Machine-learning estimates, not calculations

Q: What does ML-r2SCAN+rVV10 give for a film of tetragonal YB₄(110) on fcc Cu(100)?
A: The work of separation is 3.21 J m-2.

Task: estimate the ML-r2SCAN+rVV10 result for Ca(111) on SrF2(110) (fluorite structure) (remark: this method failed a lab check: a work of adhesion's change between two substrates).
Answer: work of separation 0.57 J m-2

Q: What does ML-r2SCAN+rVV10 give for Ca(111) deposited on LaGaO₃(100) (remark: this method failed a lab check: a work of adhesion's change between two substrates)?
A: The work of separation is 2.01 J m-2.

Q: What does ML-r2SCAN+rVV10 give for a film of hexagonal Zr₃Al₃C₅(0001) on orthorhombic SiSe₂(100) (remark: this method failed a lab check: work of separation)?
A: The work of separation is 0.66 J m-2.

Q: What does ML-r2SCAN+rVV10 give for Cmce Ga(111) on P63mc CdSe(0001)A (remark: this method failed a lab check: work of separation)?
A: The work of separation is 0.77 J m-2.

Q: What does ML-r2SCAN+rVV10 give for a film of cubic Fe(110) on orthorhombic K₂PtS₂(001) (remark: this method failed a lab check: work of separation)?
A: The work of separation is 0.51 J m-2.

Task: estimate the ML-r2SCAN+rVV10 result for a film of fcc Au(111) on tetragonal Ti₂N(210).
Answer: work of separation 3.36 J m-2

Q: What does ML-r2SCAN+rVV10 give for Fe(110) on MgB2(10−11) (aluminium diboride structure) (remark: this method has passed no lab check, and failed one on pairs that react)?
A: The work of separation is 4.01 J m-2.

Q: What does ML-r2SCAN+rVV10 give for Ir(111) deposited on NbN(001) (remark: this method has passed no lab check, and failed one on pairs that react)?
A: The work of separation is 3.76 J m-2.

Q: What does ML-r2SCAN+rVV10 give for a film of cubic ScPd₃(110) on body-centered tetragonal In(101)?
A: The work of separation is 2.99 J m-2.

Q: What does ML-r2SCAN+rVV10 give for I4/mmm Gd2BiO2(001) on P42/mnm IrO2(101)?
A: The work of separation is 4.17 J m-2.

Task: estimate the ML-r2SCAN+rVV10 result for a film of kagome CoSn(10-10) on tetragonal SnO₂(110) (remark: this method failed a lab check: work of separation).
Answer: work of separation 1.51 J m-2

Q: What does ML-r2SCAN+rVV10 give for a film of cubic InSb(110) on orthorhombic KAuO₂(011)?
A: The work of separation is 0.56 J m-2.

Task: estimate the ML-r2SCAN+rVV10 result for a film of cubic NaCl(100) on cubic Ag₃PO₄(100).
Answer: work of separation 0.53 J m-2

Q: What does ML-r2SCAN+rVV10 give for a film of β-Mo₂N(001) on tetragonal AuI(001) (remark: this method failed a lab check: work of separation)?
A: The work of separation is 1.02 J m-2.

Q: What does ML-r2SCAN+rVV10 give for Li(110) deposited on TiO2-terminated BaTiO₃(001) (remark: this method failed a lab check: a work of adhesion's change between two substrates)?
A: The work of separation is 2.2 J m-2.